Estimates, from a fitted model

Columns: ML-estimated band gap energy [eV]; ML-estimated volume per atom [Å³]; ML-estimated dielectric constant ε_∞; ML-estimated bulk modulus [GPa]; ML-estimated shear modulus [gigapascals]
BaCu0.94Ag0.06SeF = 2.94 21 5.1 59 27.1
GeAsTe<sub>3</sub> = 0.64 29 23.1 34.5 15.9
RbDy<sub>2</sub>Ag<sub>3</sub>Te<sub>4.9</sub>Se<sub>0.1</sub> = 1.22 30 8.4 35.8 17.9
aluminum titanium oxide (Al<sub>2</sub>Ti<sub>2</sub>O<sub>7</sub>) = 3.91 11.2 3.80 155 78
cesium copper iodide (CsCuI<sub>3</sub>) = 1.45 40 6.1 13.1 6.0
sodium manganese titanium oxide (Na<sub>4</sub>Mn<sub>2</sub>Ti<sub>3</sub>O<sub>15</sub>) = 1.72 12.8 4.21 60 30.4
K3WBrO4 = 4.90 22 2.62 25.3 12.4
RbBiSSe = 1.11 30 8.1 37.3 20.2